{"compound": "TiGeAs", "space_group": "I4/mmm, #139", "method": "ML-r²SCAN", "predicted VBM–CBM gap [eV]": 0.00}